ML estimates for possibly hypothetical materials (not calculations):

ML-r2SCAN meta-GGA gives Cu2MgMnS4 in I-42m (remark: without LO-TO splitting) a top optical phonon of 359 cm⁻¹.

ML-r2SCANh predicts that Li2Ge4O9 in Pca21 (remark: without LO-TO splitting) has a top optical phonon of 960 cm⁻¹.

ML-r2SCAN+U gives Fe2Se2N3H3F5 in C2/c (remark: without LO-TO splitting) a top optical phonon of 3430 cm⁻¹.

ML-r2SCAN meta-GGA predicts that Sr3Al7O13Br in Fddd (remark: without LO-TO splitting) has a top optical phonon of 956 cm⁻¹.